ML estimates for materials that may not exist:

interface between Be3Si and amorphous SiO2; ML-r2SCAN (remark: a learned potential made the glass); unrelaxed work of separation 1.5 J/m²
amorphous niobium-zirconium (62 at.% Nb and 38 at.% Zr); ML-r2SCAN (remark: a learned potential made the glass); static dielectric constant 18
non-crystalline barium-arsenic-selenium (62 at.% Ba, 6 at.% As and 32 at.% Se); ML-r2SCAN with HSE06's shift (remark: a learned potential made the glass; this method failed a lab check); estimated Tauc gap 2.0 eV
Ta4ScC5 (001) surface in I4/m, #87; ML-r2SCAN; surface energy 1.7 J/m²
ScAm3O6 in P2/c; ML-HSE06; electronic permittivity 4.8
GaCu2BS4 in I-4, #82, neutral vacancy on the sulfur sublattice, S-rich; ML-r2SCANh; defect formation energy 2.9 eV
non-crystalline Si36.4Al6.4O6.3N50.8; ML-r2SCAN+rVV10 (remark: a learned potential made the glass); formation energy -1.3 eV/atom
GaGe3N5 in P6_3/mmc, #194; ML-r2SCANh; estimated band gap 1.9 eV
non-crystalline bismuth-antimony-sulfur (22 at.% Bi, 12 at.% Sb and 66 at.% S); ML-r2SCAN+rVV10 (remark: a learned potential made the glass); Young's modulus 21 GPa
Y6GeSi2Se3 in C2/m, #12; ML-HSE06; estimated band gap 0.0 eV
Ge4TeSe2S3 in Cc; ML-r2SCAN+rVV10; energy of formation -0.2 eV per atom
non-crystalline Al25.5Si17.7O22.7N34; ML-r2SCAN+rVV10 (remark: a learned potential made the glass); density 3.0 g/cm³